Values estimated by a neural network for real and hypothetical materials (not calculations)

Calculations on Ga-site Sn (Sn_Ga) in GaMg2AgTe4 (I-42m, no. 121) with an ML model of the study of a defect (r2SCAN+rVV10, against HSE06's band edges) (remark: further charges may be stable) yield a mid-gap defect formation energy in the most favourable chemical-potential limit of 0.7 eV.
With ML-r2SCAN with HSE06 band edges, we obtain for Ca-site Fe (Fe_Ca) in β-CaB4O7 (at the allowed chemical potentials that minimize its formation energy) (remark: further charges may be stable) a midgap formation energy of 1.6 eV.
Calculations on interstitial S in TlPbPS4 (P-1) (in the growth that favours it most) with ML-r2SCAN+rVV10 with HSE06 band edges (remark: further charges may be stable) yield a midgap formation energy of 0.7 eV.
Calculations on Co-site W (W_Co) in Co2CaO4 (P2/m, no. 10) (at the allowed chemical potentials that minimize its formation energy) with ML-r2SCAN with HSE06 band edges (remark: further charges may be stable) yield a midgap formation energy of 3.2 eV.